Machine-learning estimates for materials that may not exist (not simulated directly):

rhombohedral Ba5NdZn4In (space group R-3m, No. 166); ML-r2SCAN (remark: 4f levels left out); predicted band gap: 0.0 eV
Y6In2SbS3 (space group C2/m); ML-r2SCAN; plasma frequency: 2.8 eV
(0001) hexagonal Ba3Bi(CN)3 surface (space group P63/m, No. 176), from the bulk band edges; ML-r2SCAN; ionization potential: 2.8 eV
a-Si-Al-Ti-O (cation ratio Si:Al:Ti = 47:47:6); ML-r2SCAN (remark: a learned potential made the glass); formation energy: -3.0 eV/atom
rhombohedral Li3Ta4AgO12 (space group R-3, No. 148); ML-r2SCAN+rVV10; predicted band gap: 3.1 eV
CaInF6 (space group Fm-3m); ML-r2SCAN; bulk modulus: 59 GPa
SrMgH4 (space group Cmcm); ML-r2SCAN; mean electron effective mass: 0.6 electron masses
triclinic LiAl(PS4)(SH) (space group P-1, No. 2), (110)-oriented surface; ML-r2SCAN; ionization potential: 6.3 eV